# Learned estimates of DFT results for materials that may not exist (not calculations)

crystal; space group; functional; shear modulus [GPa]
Ni3GeB8; Cmc21, no. 36; ML-DFT-r2SCAN; 105
CoNb15B16; C2/c, no. 15; ML-DFT-r2SCAN; 202
InSc2H3O6; P21/m, no. 11; ML-DFT-r2SCAN; 53
Tb5GeTe5; C2/m, no. 12; ML-DFT-r2SCAN; 34.7
ordered Na0.8Li0.2F; Immm, no. 71; ML-DFT-r2SCAN; 33.0
Ru2HoSi2; C2/m, no. 12; ML-DFT-r2SCAN; 76
Rb35ZrZn7Ge7SeBr22; P2/m; ML-r2SCAN+D4; 7.1
SrPdAs; I41md; ML-DFT-r2SCAN; 32.4